Machine-learning estimates, not calculations

[estimated r2SCAN+rVV10] cubic thallium bromide (110) covered by cubic scandium fluoride (110): work of separation = 0.75 J m⁻²
[estimated r2SCAN+rVV10] orthorhombic hafnium monosilicide (210) covered by tetragonal zirconium silicon sulfide (001): work of separation = 1.44 J m⁻²
[estimated r2SCAN+rVV10] hexagonal rhenium(0001) covered by β-Mo₂N(101): work of separation = 5.51 J m⁻²
[estimated r2SCAN+rVV10] rhombohedral RbPrSe₂(10-11) covered by hexagonal cadmium(0001) (remark: this method failed a lab check: work of separation): work of separation = 0.34 J m⁻²
[estimated r2SCAN+rVV10] cubic LaPt₂(111) covered by rock-salt lanthanum bismuthide (100): work of separation = 1.73 J m⁻²
[estimated r2SCAN+rVV10] cubic BaNbO₃(111) covered by hexagonal samarium(0001): work of separation = 2.73 J m⁻²
[estimated r2SCAN+rVV10] orthorhombic platinum silicide (100) covered by fcc lead(100): work of separation = 1.76 J m⁻²
[estimated r2SCAN+rVV10] trigonal CaZn₂As₂(0001) covered by cubic rubidium bromide (100): work of separation = 0.36 J m⁻²
[estimated r2SCAN+rVV10] cubic gallium phosphide (100) covered by hexagonal Pt₂Ge(10-10) (remark: this method failed a lab check: work of separation): work of separation = 2.67 J m⁻²
[estimated r2SCAN+rVV10] bcc sodium(110) covered by titanium disilicide (111) [Fddd]: work of separation = 1.2 J m⁻²
[estimated r2SCAN+rVV10] perovskite yttrium scandate (001) covered by cubic zirconium oxysulfide (110): work of separation = 2.03 J m⁻²
[estimated r2SCAN+rVV10] ferroelectric orthorhombic hafnium oxide (100) covered by fcc thorium(100) (remark: this method failed a lab check: work of separation): work of separation = 2.23 J m⁻²
[estimated r2SCAN+rVV10] W(110) on Pt-ended PtCoO2(0001) (delafossite structure) (remark: this method has passed no lab check, and failed one on pairs that react): work of separation = 6.87 J m⁻²
[estimated r2SCAN+rVV10] I41/amd Sn(100) on Pm-3m NbO(110): work of separation = 1.57 J m⁻²
[estimated r2SCAN+rVV10] I4/mmm In(110) on P63/mmc Co(10-10): work of separation = 2.43 J m⁻²
[estimated r2SCAN+rVV10] Pa-3 CuS2(110) on P63/mmc Zr3Al3C5(0001): work of separation = 2.35 J m⁻²
[estimated r2SCAN+rVV10] fluorite-type praseodymium dihydride (111) covered by hexagonal tantalum disilicide (10-11): work of separation = 2.05 J m⁻²
[estimated r2SCAN+rVV10] orthorhombic Ca₃AsN(100) covered by monoclinic Nb₂Se₃(10-1) (remark: this method failed a lab check: work of separation): work of separation = 0.82 J m⁻²
[estimated r2SCAN+rVV10] orthorhombic strontium bismuth tantalate (100) covered by cubic SrHg(100) (remark: this method failed a lab check: work of separation): work of separation = 2.41 J m⁻²
[estimated r2SCAN+rVV10] I4/mcm CuAl2(110) on P-6m2 GaSe(0001) (remark: this method failed a lab check: work of separation): work of separation = 0.36 J m⁻²
[estimated r2SCAN+rVV10] Fm-3m CaSe(100) on R-3 Ba2BiSbO6(01-12): work of separation = 0.73 J m⁻²
[estimated r2SCAN+rVV10] P-6m2 NbN(10-12) on P63/mmc Ti(10-10): work of separation = 5.13 J m⁻²
[estimated r2SCAN+rVV10] sodium(110) in contact with aluminum fluoride (11−20) (remark: this method failed a lab check: a work of adhesion's change between two substrates): work of separation = 0.58 J m⁻²
[estimated r2SCAN+rVV10] perovskite NdRhO₃(100) covered by cubic aluminum phosphide (110): work of separation = 2.5 J m⁻²
[estimated r2SCAN+rVV10] hexagonal carbon(0001) covered by monoclinic Ir₄Si₅(10-1): work of separation = 0.39 J m⁻²
[estimated r2SCAN+rVV10] Fm-3m HfO2(111) on Fm-3m PbF2(111): work of separation = 1.06 J m⁻²
[estimated r2SCAN+rVV10] Fm-3m Cu(111) on Pm-3m NdCd(110): work of separation = 2.5 J m⁻²
[estimated r2SCAN+rVV10] Fm-3m ZrO2(111) on R-3m RbNdS2(0001): work of separation = 0.2 J m⁻²
[estimated r2SCAN+rVV10] cubic dititanium carbide (111) covered by rhombohedral Pt₂Te₃(0001): work of separation = 2.61 J m⁻²
[estimated r2SCAN+rVV10] Cmcm NbB(010) on P-3m1 SrMg2N2(0001) (remark: this method failed a lab check: work of separation): work of separation = 2.06 J m⁻²
[estimated r2SCAN+rVV10] tetragonal strontium tungstate (001) covered by cubic SrN₂O₆(100): work of separation = 0.62 J m⁻²
[estimated r2SCAN+rVV10] hexagonal LaGa₂(10-11) covered by B2 TiTc(100): work of separation = 3.32 J m⁻²